crystal & symmetry & system & functional & adsorption energy of O by HSE06+D4 [eV] \\
\hline
W2P & P63/mmc & (10-10) surface & an ML model of the study of adsorption in HSE06+D4 (starting from r2SCAN+rVV10's structures) & -1.58 \\